Approximate values from a learned model for known or invented materials (not calculations).

ML-HSE06+SOC run on InAlP (12.5% In)/SiGe (71.875% Ge) heterojunction grown on Si0.75Ge0.25(001) (remark: this method failed a lab check) finished: hole barrier from the first layer into the second = -1.35 eV
ML-HSE06+SOC run on Cd0.25Mg0.75Se0.75Te0.25/InAs heterojunction grown on GaSb(110) (remark: this method failed a lab check) finished: hole barrier from the first layer into the second = -1.09 eV
ML-HSE06+SOC run on In0.75Ga0.25As0.6875P0.3125/In0.3125Al0.6875As0.9375Sb0.0625 heterojunction grown on InP(001) (remark: this method failed a lab check) finished: hole barrier from the first layer into the second = 0.11 eV
ML-HSE06+SOC run on CdSe/In0.5625Ga0.4375As0.75Sb0.25 heterojunction grown on InP0.875Sb0.125(001) (remark: this method failed a lab check) finished: hole barrier from the first layer into the second = -1.02 eV
ML-HSE06+SOC run on CdMgS (18.75% Cd)/In0.125Ga0.875As0.625Sb0.375 heterojunction grown on GaAs(001) (remark: this method failed a lab check) finished: hole barrier from the first layer into the second = -2.49 eV
ML-HSE06+SOC run on AlAs0.0625Sb0.9375/Al0.3125Ga0.6875As0.4375Sb0.5625 on GaSb(001) (remark: this method failed a lab check) finished: hole barrier from the first layer into the second = -0.23 eV
ML-HSE06+SOC run on InAlAs (25% In)/InAlAs (12.5% In) heterojunction grown on ZnTe(001) (remark: this method failed a lab check) finished: hole barrier from the first layer into the second = 0.02 eV
ML-HSE06+SOC run on GaAsSb (18.75% Sb)/Sn heterojunction grown on GaP(001) (remark: this method failed a lab check) finished: hole barrier from the first layer into the second = -0.33 eV
ML-HSE06+SOC run on AlGaP (68.75% Al)/InAlP (37.5% In) heterojunction grown on AlAs0.4375P0.5625(001) (remark: this method failed a lab check) finished: hole barrier from the first layer into the second = -0.02 eV
ML-HSE06+SOC run on In0.75Al0.25P/AlSb on InAs(001) (remark: this method failed a lab check) finished: hole barrier from the first layer into the second = -0.55 eV
ML-HSE06+SOC run on InGaAs (43.75% In)/GeSn (12.5% Sn) heterojunction grown on GaAs0.8125P0.1875(001) (remark: this method failed a lab check) finished: hole barrier from the first layer into the second = -0.67 eV
ML-HSE06+SOC run on InP/In0.8125Ga0.1875As0.625P0.375 heterojunction grown on In0.5Al0.5As(001) (remark: this method failed a lab check) finished: hole barrier from the first layer into the second = -0.33 eV
ML-HSE06+SOC run on Al0.75Ga0.25P0.875Sb0.125/In0.5Al0.4375Ga0.0625As heterojunction grown on InAs(001) (remark: this method failed a lab check) finished: hole barrier from the first layer into the second = 0.09 eV
ML-HSE06+SOC run on ZnSeTe (31.25% Te)/SiGe (96.875% Ge) heterojunction grown on GaAs(110) (remark: this method failed a lab check) finished: hole barrier from the first layer into the second = -0.99 eV
ML-HSE06+SOC run on ZnCdSe (18.75% Zn)/AlAsSb (75% Sb) heterojunction grown on GaAs(001) (remark: this method failed a lab check) finished: hole barrier from the first layer into the second = -1.26 eV
ML-HSE06+SOC run on AlAsSb (37.5% Sb)/GaPSb (43.75% Sb) heterojunction grown on GaAs(001) (remark: this method failed a lab check) finished: hole barrier from the first layer into the second = -0.22 eV
ML-HSE06+SOC run on ZnMgS (37.5% Zn)/SiGe (12.5% Ge) heterojunction grown on Si(110) (remark: this method failed a lab check) finished: hole barrier from the first layer into the second = -2.06 eV
ML-HSE06+SOC run on In0.25Ga0.75As0.75Sb0.25/InP heterojunction grown on InP(001) (remark: this method failed a lab check) finished: hole barrier from the first layer into the second = 0.70 eV
ML-HSE06+SOC run on ZnCdSe (37.5% Zn)/AlGaSb (93.75% Al) heterojunction grown on Al0.125Ga0.875Sb(110) (remark: this method failed a lab check) finished: hole barrier from the first layer into the second = -1.19 eV
ML-HSE06+SOC run on In0.5Ga0.5As/AlAs0.8125Sb0.1875 on InP(001) (remark: this method failed a lab check) finished: hole barrier from the first layer into the second = 0.22 eV
ML-HSE06+SOC run on SiGe (25% Ge)/SiGe (9.375% Ge) heterojunction grown on Si0.25Ge0.75(001) (remark: this method failed a lab check) finished: hole barrier from the first layer into the second = 0.07 eV
ML-HSE06+SOC run on InAlP (87.5% In)/In0.8125Ga0.1875As0.875P0.125 heterojunction grown on In0.8125Ga0.1875As(001) (remark: this method failed a lab check) finished: hole barrier from the first layer into the second = -0.31 eV
ML-HSE06+SOC run on Al0.875Ga0.125As0.1875Sb0.8125/InAlAs (81.25% In) heterojunction grown on In0.25Ga0.75As(001) (remark: this method failed a lab check) finished: hole barrier from the first layer into the second = 0.43 eV
ML-HSE06+SOC run on SiGe (78.125% Ge)/SiGe (50% Ge) heterojunction grown on Si0.5Ge0.5(110) (remark: this method failed a lab check) finished: hole barrier from the first layer into the second = 0.29 eV